These calculated values have been blurred a little, so none is exact

B on C's site next to O on C's site in 4H-SiC (P63mc) was studied in approximate HSE06, where its pairing energy (> 0 is attractive) for B(C)[−1] + O(C)[+1] → (B(C)-O(C))[0] equals 1.25 eV.